Estimates for ideal, clean interfaces

compound & method & remark & work of separation [J/m²] \\
\hline
film of Co(0001) on CaTiO3(100) & ML-predicted r²SCAN+rVV10 & this method failed a lab check: a work of adhesion's change between two substrates & 1.29 \\
film of Td-WTe2(001) on CrB-type TaB(010) & ML-predicted r²SCAN+rVV10 & - & 2.09 \\
film of orthorhombic Sb2Se3(100) on orthorhombic InS(010) & ML-predicted r²SCAN+rVV10 & - & 0.39 \\
film of cubic SrF2(110) on cubic CsF(100) & ML-predicted r²SCAN+rVV10 & - & 0.4 \\
film of C15 NdMg2(100) on bcc Na(100) & ML-predicted r²SCAN+rVV10 & - & 0.91 \\
film of tetragonal Co2B(110) on rock-salt LuN(100) & ML-predicted r²SCAN+rVV10 & this method failed a lab check: work of separation & 2.8 \\
Pm-3n Nb3Au(111) on Cmcm TaB(111) & ML-predicted r²SCAN+rVV10 & - & 4.57 \\
film of hexagonal C(0001) on fcc Pb(111) & ML-predicted r²SCAN+rVV10 & - & 0.26 \\
I-43d Y2C3(100) on P4/nmm CaHI(001) & ML-predicted r²SCAN+rVV10 & this method failed a lab check: work of separation & 0.44 \\
film of tetragonal CaMoO4(112) on SiO2(001) (P4_12_12) & ML-predicted r²SCAN+rVV10 & - & 1.85 \\
film of β-WP2(010) on rhombohedral TiNb3O6(10-11) & ML-predicted r²SCAN+rVV10 & this method failed a lab check: work of separation & 0.85 \\
film of fcc Al(111) on orthorhombic YCuS2(100) & ML-predicted r²SCAN+rVV10 & this method failed a lab check: work of separation & 0.58 \\
film of α-Pt2Si(100) on hexagonal Nb3Se4(10-10) & ML-predicted r²SCAN+rVV10 & - & 1.61 \\
Pm-3n Mo3Ga(111) on P63/mmc Ti2GaN(0001) & ML-predicted r²SCAN+rVV10 & - & 4.44 \\
Ta(110) on WSi2(001) (molybdenum disilicide structure) & ML-predicted r²SCAN+rVV10 & this method has passed no lab check, and failed one on pairs that react & 4.6 \\
film of rhombohedral Bi(0001) on anti-ThCr2Si2-type La2BiO2(101) & ML-predicted r²SCAN+rVV10 & - & 0.59 \\
film of cubic YPt3(110) on orthorhombic Na2S5(110) & ML-predicted r²SCAN+rVV10 & this method failed a lab check: work of separation & 1.71 \\
film of hexagonal NbN(10-10) on tetragonal TeO2(101) & ML-predicted r²SCAN+rVV10 & this method failed a lab check: work of separation & 0.66 \\
film of CaCu5-type YCo5(10-10) on trigonal CaMg2As2(0001) & ML-predicted r²SCAN+rVV10 & this method failed a lab check: work of separation & 2.13 \\
film of cubic YIr2(110) on rhombohedral RbLaSe2(10-14) & ML-predicted r²SCAN+rVV10 & this method failed a lab check: work of separation & 1.55 \\
film of tetragonal Sn(100) on orthorhombic BaTiO3(010) & ML-predicted r²SCAN+rVV10 & this method failed a lab check: work of separation & 0.66 \\
film of perovskite KMgH3(110) on cubic AlP(100) & ML-predicted r²SCAN+rVV10 & - & 1.15 \\
film of cubic NiMnSb(100) on tetragonal Hf2Ge(211) & ML-predicted r²SCAN+rVV10 & - & 3.33 \\
film of monoclinic NbSb2(20-1) on cubic Sr3SnO(100) & ML-predicted r²SCAN+rVV10 & - & 1.63 \\